Machine-learning estimates, not calculations

Crystal; Space group; Case; Functional; Result
silicon; -; Ga atom at an interstitial site [+3]; ML-estimated r2SCAN; diffusion barrier 0.89 eV
wurtzite AlN; P63mc; complex of yttrium substituting for aluminum and a Co_i interstitial; estimated HSE06; fixed-charge binding energy (q = +3) 0.29 eV